Estimated by a model fitted to DFT

According to surrogate r2SCAN+rVV10, γ′-Cu<sub>3</sub>Al (021) on an orthorhombic NiSi (001) substrate has a separation work of 2.81 J m-2.
At the surrogate r2SCAN+rVV10 level, Cu (001)/B-ended Mo<sub>2</sub>B (001) (remark: this method has passed no lab check, and failed one on pairs that react) shows an ideal work of separation (W<sub>sep</sub>) of 3.6 J m-2.
According to surrogate r2SCAN+rVV10, cubic NbC (100) on an orthorhombic Pd<sub>3</sub>S (111) substrate has a separation work of 2.76 J m-2.
According to surrogate r2SCAN+rVV10, cubic Ir (110) on an oP<sub>10</sub>-CrB<sub>4</sub> (101) substrate has a separation work of 4.57 J m-2.
At the surrogate r2SCAN+rVV10 level, P4/mmm MnGa(001) on P-4m2 CdZnTe2(001) [zincblende (100)] (remark: this method failed a lab check: work of separation) shows a separation work of 1.7 J m-2.
At the surrogate r2SCAN+rVV10 level, Pb (111)/TaC (001) (remark: this method has passed no lab check, and failed one on pairs that react) shows an ideal work of separation (W<sub>sep</sub>) of 1.01 J m-2.
At the surrogate r2SCAN+rVV10 level, P21/m Ir4Si5(001) on Pnma Ru2Si(100) shows a separation work of 4.85 J m-2.
At the surrogate r2SCAN+rVV10 level, Pmn21 Cu3PSe4(010) on R-3m KLaS2(10-14) shows a separation work of 0.43 J m-2.
According to surrogate r2SCAN+rVV10, orthorhombic Cr<sub>3</sub>C<sub>2</sub> (001) on a tetragonal BaWO<sub>4</sub> (001) substrate (remark: this method failed a lab check: work of separation) has a separation work of 1.68 J m-2.
At the surrogate r2SCAN+rVV10 level, tetragonal V<sub>5</sub>Si<sub>3</sub> (100) on a tetragonal NiF<sub>2</sub> (100) substrate (remark: this method failed a lab check: work of separation) shows a separation work of 1.45 J m-2.
At the surrogate r2SCAN+rVV10 level, tetragonal MnIr (112) on a monoclinic Cu<sub>2</sub>SiS<sub>3</sub> (010) substrate (remark: this method failed a lab check: work of separation) shows a separation work of 2.34 J m-2.
According to surrogate r2SCAN+rVV10, P4/mmm TiAl(001) on Cmc21 WP2(111) has a separation work of 4.71 J m-2.
At the surrogate r2SCAN+rVV10 level, monoclinic NbAs<sub>2</sub> (20-1) on a P-AuBr (001) substrate (remark: this method failed a lab check: work of separation) shows a separation work of 0.3 J m-2.
According to surrogate r2SCAN+rVV10, cubic Ir (100) on a fcc Ag (110) substrate has a separation work of 3.03 J m-2.
According to surrogate r2SCAN+rVV10, I-4 Ti3Ge(110) on Fm-3m Rh(110) has a separation work of 5.17 J m-2.
At the surrogate r2SCAN+rVV10 level, rhombohedral MgCN<sub>2</sub> (01-12) on a SiO<sub>2</sub> (001) (P4<sub>1</sub>2<sub>1</sub>2) substrate shows a separation work of 1 J m-2.
At the surrogate r2SCAN+rVV10 level, hexagonal MoN (10-11) on an orthorhombic Y<sub>3</sub>Ge<sub>4</sub> (001) substrate shows a separation work of 3.05 J m-2.
At the surrogate r2SCAN+rVV10 level, cubic HfW<sub>2</sub> (111) on a rhombohedral MgAl<sub>2</sub>Se<sub>4</sub> (0001) substrate (remark: this method failed a lab check: work of separation) shows a separation work of 1.05 J m-2.
According to surrogate r2SCAN+rVV10, cubic TiIr<sub>3</sub> (110) on an orthorhombic ScGe (010) substrate has a separation work of 4.57 J m-2.
According to surrogate r2SCAN+rVV10, tetragonal NbP (001) on an orthorhombic RuGa<sub>2</sub> (001) substrate (remark: this method failed a lab check: work of separation) has a separation work of 3.93 J m-2.
According to surrogate r2SCAN+rVV10, P63/mcm Ti5Si3(10-10) on I4/mmm Ba4As2O(001) (remark: this method failed a lab check: work of separation) has a separation work of 1.47 J m-2.
According to surrogate r2SCAN+rVV10, hexagonal BaAg<sub>5</sub> (0001) on a cubic PbS (100) substrate (remark: this method failed a lab check: work of separation) has a separation work of 1.05 J m-2.
According to surrogate r2SCAN+rVV10, tetragonal TiGa<sub>3</sub> (101) on a monoclinic ZrO<sub>2</sub> (11-1) substrate (remark: this method failed a lab check: work of separation) has a separation work of 1.1 J m-2.
At the surrogate r2SCAN+rVV10 level, Fm-3m Co(110) on Pm-3m PrCd(111) shows a separation work of 3.31 J m-2.
At the surrogate r2SCAN+rVV10 level, hexagonal WC (11-20) on an orthorhombic Nb<sub>2</sub>B<sub>3</sub> (010) substrate shows a separation work of 4.28 J m-2.
According to surrogate r2SCAN+rVV10, Fd-3m Ti2C(100) on I-42m Cu2CdGeTe4(001) (remark: this method failed a lab check: work of separation) has a separation work of 2.14 J m-2.
According to surrogate r2SCAN+rVV10, C2/m Ni3Sn4(100) on Pmmn Cu3Sn(021) has a separation work of 2.25 J m-2.
At the surrogate r2SCAN+rVV10 level, cubic SrHg (111) on a hexagonal ZrB<sub>2</sub> (10-11) substrate shows a separation work of 1.81 J m-2.
According to surrogate r2SCAN+rVV10, cubic RuAl (110) on a L12 NbRh<sub>3</sub> (100) substrate has a separation work of 4.95 J m-2.
At the surrogate r2SCAN+rVV10 level, tetragonal BaCu<sub>2</sub>O<sub>2</sub> (112) on a trigonal CaMg<sub>2</sub>As<sub>2</sub> (10-11) substrate shows a separation work of 0.94 J m-2.
At the surrogate r2SCAN+rVV10 level, bcc W (100) on a hexagonal AlN (0001)A substrate (remark: this method failed a lab check: work of separation) shows a separation work of 4.04 J m-2.
According to surrogate r2SCAN+rVV10, tetragonal Co<sub>2</sub>B (101) on an orthorhombic ZnSb (100) substrate (remark: this method failed a lab check: work of separation) has a separation work of 2.25 J m-2.